Estimates, from a fitted model

For each compound: ML-estimated E_g [eV]; ML-estimated formation enthalpy [eV/atom]; ML-estimated melting temperature T_m [K]; ML-estimated highest phonon frequency [cm⁻¹]
GdAlCd₂S₅ = 2.8, -1.36, 1385, 439
MgAl₆Zn₉Se₁₉ = 3.1, -1.00, 1432, 380
BaLiScSe₃ = 2.2, -1.98, 1547, 305
SnI₁.₅Br₀.₅ = 2.6, -0.58, 550, 142
CsSn0.09Ge0.91Br3 = 2.4, -1.29, 691, 204
RbHoGeS₄ (P2₁2₁2₁) = 3.1, -1.47, 1290, 426
Al₂CuSnO₆ = 3.0, -2.46, 1784, 800
AgCo(CS)4 = 2.5, 0.15, 759, 1535